A fitted model's guesses (not simulated directly):

ML-HSE06+SOC run on InAs0.8125Sb0.1875/Al0.9375Ga0.0625Sb on InAs0.5625P0.4375(110) (remark: this method failed a lab check) finished: VBO (InAs0.8125Sb0.1875 relative to Al0.9375Ga0.0625Sb) = -0.05 eV